Properties predicted by machine learning (not simulated directly)

[ML-r2SCAN+rVV10 with HSE06 band edges] hexagonal ZnO(10-10)/cubic CsBr(110) heterojunction: barrier height for holes going from ZnO to CsBr = 0.5 eV
[ML-DFT-r2SCAN] K2GaAlTe4 (space group No. 82), (110) facet: VBM depth below vacuum = 4.7 eV
[ML-r2SCAN+rVV10] AcI3 (space group No. 11), (100) facet: VBM depth below vacuum = 6.7 eV
[ML-DFT-r2SCAN] V3MnCu2Ga3 (space group No. 189): Drude plasma energy ħΩ_p = 1.9 eV
[ML-DFT-r2SCAN] HfMo2 on GaAs(001): areal energy density of the interface = 0.4 J m⁻²
[ML-DFT-r2SCAN] Fe8TaNb7O32 (space group No. 8), (101) facet: specific surface energy = 0.7 J m⁻²
[ML-r2SCAN+rVV10] C9H5AsS2 (space group No. 14), (001) facet: specific surface energy = 0.1 J m⁻²
[ML-HSE06+SOC] Al0.0625Ga0.9375As/Al0.4375Ga0.5625As0.8125Sb0.1875 on AlAs(001) (remark: this method failed a lab check): barrier height for electrons going from Al0.0625Ga0.9375As to Al0.4375Ga0.5625As0.8125Sb0.1875 = 0.3 eV
[ML-r2SCAN+rVV10 with HSE06 band edges] tetragonal ZrO2(001)/fluorite CaF2(110) heterojunction: barrier height for holes going from ZrO2 to CaF2 = 2.0 eV
[ML-r2SCAN with HSE06's shift] melt-quenched amorphous 65ZrO2–20.2Ta2O5–12.3TiO2–2.5Al2O3 (mol%) (remark: a learned potential made the glass; this method failed a lab check): estimated Tauc gap = 4.6 eV
[ML-DFT-r2SCAN] Mg (space group No. 139), dilute Sn dopant: enthalpy of solution from the pure element = -0.3 eV
[ML-r2SCAN with HSE06 band edges] Sc3GaO6 (space group No. 148), Mg atom occupying a Sc lattice site (Mg(Sc)) (remark: further charges may be stable): (0/-1) level relative to the valence band maximum = 1.0 eV
[ML-DFT-r2SCAN] Tc3Y on amorphous ZrO2 with 7 O/nm² between them (remark: a learned potential made the glass; this method failed a lab check): effective metal work function = 3.8 eV
[ML-DFT-r2SCAN] YbCu2 (space group No. 227): Drude plasma energy ħΩ_p = 3.9 eV
[ML-r2SCAN0] Ra6Zn3Si3B2O18 (space group Pnma): high-frequency dielectric constant ε∞ = 3.0
[ML-r2SCAN+U] MnFeRhO4 (space group Imma): incompressibility = 176 GPa
[ML-DFT-r2SCAN] Hf2O3 (space group No. 10): estimated VBM–CBM gap = 0.0 eV
[ML-DFT-r2SCAN] SrCaNi12As8 (space group P-3): intrinsic resistivity at 300 K = 70 μΩ·cm
[ML-DFT-r2SCAN] TaRhZn (space group No. 12): Drude plasma energy ħΩ_p = 4.2 eV
[ML-DFT-r2SCAN] YAl2B6 (space group No. 55): shear modulus μ = 142 GPa
[ML-HSE06+SOC] In0.75Al0.1875Ga0.0625As0.5P0.5/In0.125Al0.875Sb heterojunction grown on InP(001) (remark: this method failed a lab check): barrier height for holes going from In0.75Al0.1875Ga0.0625As0.5P0.5 to In0.125Al0.875Sb = -0.9 eV
[ML-r2SCAN+rVV10] melt-quenched amorphous As47Sn12Ge41 (remark: a learned potential made the glass): material density = 5.4 g/cm^3
[ML-r2SCAN+rVV10 with HSE06 band edges] tetragonal Fe2B(001) on top of hexagonal AlN(0001)A, lattice match 3 (remark: this method failed a lab check): φBn = 2.8 eV
[ML-DFT-r2SCAN] melt-quenched amorphous 79.8SiO2–16.6TiO2–3.6Ta2O5 (mol%) (remark: a learned potential made the glass): estimated energy gap including band tails = 3.8 eV
[ML-r2SCAN with HSE06 band edges] Er5Si3 in contact with AlGaSb2(001) (remark: this method failed a lab check; 4f levels left out): φBn = 0.3 eV
[ML-r2SCAN+rVV10] V-terminated V2AlC(0001)/Sc(0001) interface (remark: this method failed a lab check): interface separation energy = 3.7 J m⁻²
[an ML model of a learned potential] amorphous Si46Sc28Al18Y8 oxynitride with 26% N: mass density ρm = 3.2 g/cm^3
[ML-DFT-r2SCAN] Ba3Sm2O6 (space group No. 167): ΔEf = -3.2 eV/atom
[ML-DFT-HSE06] NaLaTl2I3Br3 (space group P21/c): estimated VBM–CBM gap = 4.0 eV
[ML-r2SCAN and HSE06] Ca3Cu3(PO4)4 (space group P21/c): static k value = 9
[ML-r2SCAN+rVV10 with HSE06 band edges] β-Ba2TiO4(10-1)/hexagonal InGaO3(0001) heterojunction: barrier height for holes going from Ba2TiO4 to InGaO3 = 0.5 eV
[ML-DFT-HSE06] LiVO2 (space group No. 57): high-frequency dielectric constant ε∞ = 5.1